MgHgTe2 (I-42d), Al on Mg's site, in the growth that favours it most / ML-r2SCAN+rVV10 with HSE06 band edges (remark: further charges may be stable) / defect formation enthalpy with the Fermi energy at midgap: -0.07 eV
KCu2NbSe4 (Ama2), Ba on K's site, in the growth that favours it most / ML-r2SCAN+rVV10 with HSE06 band edges (remark: further charges may be stable) / defect formation enthalpy with the Fermi energy at midgap: 0.48 eV
Ga2O3 (R-3c), N on O's site, in the growth that favours it most / ML-r2SCAN with HSE06 band edges (remark: further charges may be stable) / defect formation enthalpy with the Fermi energy at midgap: 2.60 eV
LuAlBi2Te6 (No. 33), Bi vacancy defect (Vac_Bi), under the most favorable growth conditions for the defect / ML-r2SCAN+rVV10 with HSE06 band edges (remark: further charges may be stable) / defect formation enthalpy with the Fermi energy at midgap: 0.84 eV
Tl6In5Bi4Sb15 (No. 43), Sb on the In site (Sb_In), under the most favorable growth conditions for the defect / ML-r2SCAN+rVV10 with HSE06 band edges (remark: further charges may be stable) / defect formation enthalpy with the Fermi energy at midgap: 0.70 eV
germanium phosphide (No. 12), interstitial H atom (H_i) / an ML model of the study of a defect (r2SCAN+rVV10, against HSE06's band edges) (remark: further charges may be stable) / defect formation energy for a midgap Fermi level, minimized over the allowed atomic chemical potentials: 1.54 eV
Sc4In2O9 (No. 165), substitutional N impurity at the O site (N_O), under the most favorable growth conditions for the defect / ML-r2SCAN with HSE06 band edges (remark: further charges may be stable) / defect formation enthalpy with the Fermi energy at midgap: 2.80 eV
Cu2HgSiS4 (No. 31), substitutional Li impurity at the Hg site (Li_Hg), under the most favorable growth conditions for the defect / ML-r2SCAN+rVV10 with HSE06 band edges (remark: further charges may be stable) / defect formation enthalpy with the Fermi energy at midgap: -0.03 eV
Y3IrO6 (No. 148), substitutional Mg impurity at the Y site (Mg_Y), under the most favorable growth conditions for the defect / ML-r2SCAN with HSE06 band edges (remark: further charges may be stable) / defect formation enthalpy with the Fermi energy at midgap: -0.64 eV
Ba3La4O9 (No. 146), interstitial Na atom (Na_i) / an ML model of the study of a defect (r2SCAN, against HSE06's band edges) (remark: further charges may be stable) / defect formation energy for a midgap Fermi level, minimized over the allowed atomic chemical potentials: -0.37 eV
CdIn2GeAs4 (No. 121), substitutional Sb impurity at the Ge site (Sb_Ge), under the most favorable growth conditions for the defect / ML-r2SCAN+rVV10 with HSE06 band edges (remark: further charges may be stable) / defect formation enthalpy with the Fermi energy at midgap: 0.38 eV
CaWO4 (C2/m), O vacancy / an ML model of the study of a defect (r2SCAN, against HSE06's band edges) (remark: further charges may be stable) / defect formation energy for a midgap Fermi level, minimized over the allowed atomic chemical potentials: 1.70 eV
cadmium thioaluminate (No. 227), S self-interstitial (S_i), under the most favorable growth conditions for the defect / ML-r2SCAN with HSE06 band edges (remark: further charges may be stable) / defect formation enthalpy with the Fermi energy at midgap: 1.93 eV
Zn2SnGeAs4 (No. 82), substitutional Al impurity at the Zn site (Al_Zn), under the most favorable growth conditions for the defect / ML-r2SCAN with HSE06 band edges (remark: further charges may be stable) / defect formation enthalpy with the Fermi energy at midgap: 0.19 eV
La2WO6 (No. 142), substitutional Cl impurity at the O site (Cl_O) / an ML model of the study of a defect (r2SCAN, against HSE06's band edges, with one trapped carrier's self-interaction removed) (remark: further charges may be stable) / defect formation energy for a midgap Fermi level, minimized over the allowed atomic chemical potentials: 0.95 eV
HgGa4Sb4Te (R3m), Cu on Ga's site, in the growth that favours it most / ML-r2SCAN+rVV10 with HSE06 band edges (remark: further charges may be stable) / defect formation enthalpy with the Fermi energy at midgap: 0.84 eV
cadmium sulfide (No. 186), substitutional In impurity at the Cd site (In_Cd), under the most favorable growth conditions for the defect / ML-r2SCAN+rVV10 with HSE06 band edges (remark: further charges may be stable) / defect formation enthalpy with the Fermi energy at midgap: -0.58 eV
Zr2ON2 (No. 12), substitutional C impurity at the N site (C_N) / an ML model of the study of a defect (r2SCAN, against HSE06's band edges) (remark: further charges may be stable) / defect formation energy for a midgap Fermi level, minimized over the allowed atomic chemical potentials: 2.53 eV
bismuth thiophosphate (No. 2), substitutional N impurity at the S site (N_S), under the most favorable growth conditions for the defect / ML-r2SCAN+rVV10 with HSE06 band edges (remark: further charges may be stable) / defect formation enthalpy with the Fermi energy at midgap: 1.84 eV
SbO(VO4) (No. 19), substitutional Ac impurity at the Sb site (Ac_Sb), under the most favorable growth conditions for the defect / ML-r2SCAN with HSE06 band edges (remark: further charges may be stable) / defect formation enthalpy with the Fermi energy at midgap: 4.36 eV
Mg2HgSe3 (No. 9), Se vacancy defect (Vac_Se), under the most favorable growth conditions for the defect / ML-r2SCAN+rVV10 with HSE06 band edges (remark: further charges may be stable) / defect formation enthalpy with the Fermi energy at midgap: 1.93 eV
Li4WO5 (No. 2), interstitial H atom (H_i), under the most favorable growth conditions for the defect / ML-r2SCAN with HSE06 band edges (remark: further charges may be stable) / defect formation enthalpy with the Fermi energy at midgap: 0.22 eV
Ag14Sn2Se9 (No. 2), Se vacancy defect (Vac_Se), under the most favorable growth conditions for the defect / ML-r2SCAN+rVV10 with HSE06 band edges (remark: further charges may be stable) / defect formation enthalpy with the Fermi energy at midgap: 1.19 eV
Sr2CaO3 (P-3m1), As on O's site, in the growth that favours it most / ML-r2SCAN with HSE06 band edges (remark: further charges may be stable) / defect formation enthalpy with the Fermi energy at midgap: 3.40 eV
CsKTe (P4/nmm), K vacancy, in the growth that favours it most / ML-r2SCAN+rVV10 with HSE06 band edges (remark: further charges may be stable) / defect formation enthalpy with the Fermi energy at midgap: 0.41 eV
silicon carbide (No. 160), substitutional Ni impurity at the Si site (Ni_Si) / an ML model of the study of a defect (r2SCAN, against HSE06's band edges) (remark: further charges may be stable) / defect formation energy for a midgap Fermi level, minimized over the allowed atomic chemical potentials: 4.27 eV
ErMoO4Br (C2/m), Br vacancy, in the growth that favours it most / ML-r2SCAN with HSE06 band edges (remark: further charges may be stable) / defect formation enthalpy with the Fermi energy at midgap: 0.18 eV
C13H9ClO4 (No. 4), substitutional vanadium impurity at the H site, under the most favorable growth conditions for the defect / ML-r2SCAN with HSE06 band edges (remark: further charges may be stable) / defect formation enthalpy with the Fermi energy at midgap: 3.97 eV
Ag2MgGeTe4 (No. 121), Mg on the Ag site (Mg_Ag), under the most favorable growth conditions for the defect / ML-r2SCAN+rVV10 with HSE06 band edges (remark: further charges may be stable) / defect formation enthalpy with the Fermi energy at midgap: 0.41 eV
Zr3Sn2Se8 (No. 12), substitutional P impurity at the Se site (P_Se), under the most favorable growth conditions for the defect / ML-r2SCAN+rVV10 with HSE06 band edges (remark: further charges may be stable) / defect formation enthalpy with the Fermi energy at midgap: 0.76 eV
LiBeN (No. 129), Be on the Li site (Be_Li), under the most favorable growth conditions for the defect / ML-r2SCAN with HSE06 band edges (remark: further charges may be stable) / defect formation enthalpy with the Fermi energy at midgap: 1.04 eV
GeO2 (Pbcn), As on Ge's site, in the growth that favours it most / ML-r2SCAN with HSE06 band edges (remark: further charges may be stable) / defect formation enthalpy with the Fermi energy at midgap: -0.26 eV